Every entry in this file is a machine-learned estimate of what the listed functional would return, not a calculated or measured result. Some random noise has been added.

The entry for Cu on the Be sublattice paired with Ta occupying one Be site at nearest-neighbour distance in BeO (P63mc) records the ML-HSE06 pair binding energy (neutral charge states, negative if unbound) as 6.6 eV.
With ML-r2SCAN, the relaxed separation work for a film of Cr(110) on TiB(210) (FeB structure) with an amount of S equivalent to 1/4 ML at the interface (remark: not checked against measurements) is 3.2 J/m2.
Evaluating the binding energy (energy released when two neutral defects form a neutral pair) for the 1NN complex of substitutional Ga on the Mo site with the vanadium adatom in monolayer MoSe2 with ML-HSE06 gives 2.7 eV.
Note on the IrGe/SiGe(110) heterointerface hosting an interstitial Pd atom (remark: an idealized interface): segregation energy (minimum dopant energy over interface sites minus its energy within the semiconductor) with ML-r2SCAN is -1.6 eV.
Note on interstitial Nb at the junction of Eu (bcc) and Si(001) (remark: an idealized interface): interface segregation energy with ML-r2SCAN is -4.35 eV.
System: the Zn_i defect at the interface between YSi and Ge(110) (remark: an idealized interface); functional: ML-r2SCAN; interface segregation energy (lowest-energy interface site minus semiconductor bulk site): -2.13 eV.
For the V_Te defect in the first coordination shell of the Nb interstitial in zinc-blende CdTe, the pair binding strength (energy by which the neutral pair lies below its separate neutral constituents) at the ML-HSE06 level of theory is 0.74 eV.
Note on Mo at an interstitial site at the junction of Pt2Si and Si(111) (remark: an idealized interface): segregation energy per dopant atom with ML-r2SCAN is -2.2 eV.
With ML-r2SCAN+rVV10, the relaxed separation work for Sb(0001) on wurtzite-type AlN(11-20) with 8.4 atoms/nm² of F where the two meet (remark: this method failed its lab check) is 0.5 J/m².
Method: ML-r2SCAN; property: segregation energy (dopant energy at the best interface site minus that inside the semiconductor); structure: an interstitial Cl atom at the Si(001) face beneath a layer of Mo (remark: an idealized interface); value: about -3.3 eV.
This section concerns the 1NN complex of Cr occupying one Si site with one Au atom in an interstitial position in SiGe (remark: all defects neutral), whose defect-defect binding energy in ML-HSE06 is 2.54 eV.
